These calculated values have been blurred a little, so none is exact

rhombohedral lanthanum aluminate (R3̄c, no. 167), F–N defect pair (F_O–N_O)
functional: approximate HSE06
pair binding energy (F_O⁺¹ + N_O⁺⁴ -> (F_O-N_O)⁺⁵, positive if bound): -0.28 eV

polar orthorhombic hafnium oxide (Pca2₁, no. 29), C–N defect pair (C_O–N_O)
functional: approximate HSE06
pair binding energy (neutral defects, positive if bound): 2.74 eV

4H-silicon carbide, Al–C defect pair (Al_Si–Cᵢ)
functional: approximate HSE06
pair binding energy (Fermi energy at the valence band edge, positive if bound): 1.69 eV

monoclinic gallium oxide, Be–Ti defect pair (Be_Ga–Ti_Ga)
functional: approximate HSE06
pair binding energy (Be_Ga⁰ + Ti_Ga⁺¹ -> (Be_Ga-Ti_Ga)⁺¹, positive if bound): -0.19 eV

low quartz (silica), Ge–K defect pair (Ge_Si–Kᵢ)
functional: approximate HSE06
pair binding energy (Ge_Si⁰ + Kᵢ⁺¹ -> (Ge_Si-Kᵢ)⁺¹, positive if bound): 0.02 eV

IGZO (P2/m, no. 10), Al–N defect pair (Al_Ga–N_O), ordered alloy phase
functional: approximate HSE06
pair binding energy (Al_Ga⁰ + N_O⁻¹ -> (Al_Ga-N_O)⁻¹, positive if bound): -0.29 eV

wurtzite gallium nitride (P6₃mc, no. 186), Li–Si defect pair (Li_Ga–Si_Ga)
functional: approximate HSE06
pair binding energy (Fermi energy at the conduction band edge, positive if bound): 1.22 eV

sinoite (disilicon dinitride oxide), B–C defect pair (B_Si–C_N)
functional: approximate HSE06
remark: B_Si–C_N can rearrange into a lower defect
pair binding energy (neutral defects, positive if bound): 0.67 eV

wurtzite ZnO (P63mc), Ga on Zn's site next to Na on Zn's site
functional: approximate HSE06
remark: a level of Na_Zn may be missing
pair binding energy (Ga_Zn⁺¹ + Na_Zn⁻¹ -> (Ga_Zn-Na_Zn)⁰, positive if bound): 0.47 eV

HfSiO4 (I41/amd), interstitial H next to interstitial H
functional: approximate HSE06
pair binding energy (Hᵢ⁺¹ + Hᵢ⁺¹ -> (Hᵢ-Hᵢ)⁺², positive if bound): -0.2 eV

diamond cubic silicon (Fd3̄m, no. 227), As–N defect pair (As_Si–N_Si)
functional: approximate HSE06
pair binding energy (Fermi energy at mid-gap, positive if bound): 1.13 eV

rutile germanium dioxide (P4₂/mnm, no. 136), Si–vacancy defect pair (Si_Ge–V_O)
functional: approximate HSE06
pair binding energy (Fermi energy at mid-gap, positive if bound): 0.47 eV